| Compound | Symmetry | System | Functional | Result |
|---|---|---|---|---|
| Y4Co4Ga | C2/m | (20-1) surface | ML-DFT-r2SCAN | *N2 adsorption energy ΔE from r2SCAN -1.93 eV |
| Ca8Ti15GeO40 | Cm | - | ML-DFT-r2SCAN | electronic dielectric permittivity εel (r2SCAN meta-GGA) 4.42 |